formula	space group	method	ρλ [×10⁻¹⁶ Ω m²]
cubic Ti6ZnSn	No. 200	ML-r2SCAN	20.1
Zr4NiZn3	P4/mmm	ML-r2SCAN	27.1
LuTa5NbIr	P1	ML-r2SCAN	12.2
Mg4Rh3Ag	I4/mmm	ML-r2SCAN	14.1
YNiAu4	C2/m	ML-r2SCAN	15.9
Ba16Ga4Ir3Pt	Cm	ML-r2SCAN	71
rhombohedral Y3Pd2	No. 148	ML-r2SCAN	29.0
Ca10LaTl3Pt10	P1	ML-r2SCAN	38.4
tetragonal SrLa3In16	No. 115	ML-r2SCAN	20.1
Ag12ZnAl6	R-3	ML-r2SCAN	13.8
La4NS3	Cmmm	ML-r2SCAN	21.5
TaAl8ZnSi3Pd3	Cm	ML-r2SCAN	25.5